Estimated by a model fitted to DFT

{"compound": "BN", "space_group": "F-43m, No. 216", "system": "interstitial palladium diffusion, zinc-blende, neutral", "method": "surrogate r2SCAN meta-GGA", "migration barrier [eV]": 0.98}
{"compound": "Al2O3 (aluminum oxide)", "space_group": "C2/m, No. 12", "system": "phosphorus–vacancy pair moving on the oxygen sublattice, θ-phase, +1 charge state", "method": "ML-r2SCAN meta-GGA", "migration barrier [eV]": 2.7}